# Output of a DFT surrogate

[ML-r²SCAN with hybrid band edges] interface between amorphous TaN₀.₆₅O₁.₅₂ and Ge (remark: a learned potential made the glass; this method failed a lab check): barrier height for electrons going from Ge to Ta₁O₁.₅₂N₀.₆₅ = 1.1 eV
[ML-r²SCAN with hybrid band edges] interface between amorphous Ta₀.₆Ge₀.₄O₂.₃ and 4H-SiC (remark: a learned potential made the glass; this method failed a lab check): barrier height for electrons going from 4H-SiC to Ta₀.₆Ge₀.₄O₂.₃ = 0.7 eV